According to ML-DFT-r2SCAN, Ag6TiCl12 (space group R-3, #148) has a product of electrical resistivity ρ and carrier mean free path λ of 87 ×10⁻¹⁶ Ω m².

According to ML-DFT-r2SCAN, K3Cu4F12 (space group Im-3, #204) has a perceptual lightness L* of 39.2.